Estimates, from a fitted model

For each compound: ML-estimated bulk modulus [GPa]; ML-estimated heat of formation [eV/atom]; ML-estimated melting point [kelvins]; ML-estimated volume per atom [Å^3]; ML-estimated Young's modulus E [GPa]
Sr2GeH2O5 61 -2.35 1340 13.10 80
Y2Mo2W2O13 120 -2.64 1644 12.49 153
La0.9Y0.1Ru2P2 110 -1.08 1925 17.42 181
GaVO4 110 -2.29 1305 11.91 144
Mn3Cu2Te3Pb6O23 100 -1.39 1226 13.12 104
BaFe2P1.12N0.88 90 -0.79 1656 16.59 152
Zr2AlSi 120 -0.81 2070 18.72 194
divanadium hydride 170 -0.13 1601 9.75 174
K2Rb2TePdI12 12 -0.82 626 41.9 13.4
ReMnCoFe 200 -0.05 1657 12.48 261
K2Pb4S9 25 -0.55 848 26.6 33.0
Gd2H5 76 -0.65 1397 11.25 111
orthorhombic IrB4 (Pnnm) 270 -0.17 1880 8.17 389
KNa2BiO3 34 -1.56 973 17.56 47.6
Cs0.83Fe1.72S0.1Se1.9 22 -0.76 1183 26.3 31.1
Ba4V2O9 63 -3.06 1880 17.02 76